Cs$_{2}$Hg$_{2}$S$_{3}$ in C2/c, #15 by ML-r2SCAN+D4 -> predicted band gap 2.25 eV
amorphous Al64Si27Co9 oxide by ML-r2SCAN+rVV10 (remark: a learned potential made the glass) -> Young's modulus 121 GPa
Ca$_{3}$O$_{8}$Ta$_{2}$ in Cmce, #64 by ML-DFT-r2SCAN (remark: without LO-TO splitting) -> top optical phonon 879 cm⁻¹
VLa deposited on a-SiO$_{2}$ by ML-DFT-r2SCAN (remark: a learned potential made the glass; this method failed a lab check) -> effective work function 3.03 eV